According to ML-r²SCAN+rVV10, Rh in dilute solid solution in C in P63/mmc has a solution enthalpy referenced to the pure solute element of 5.53 eV.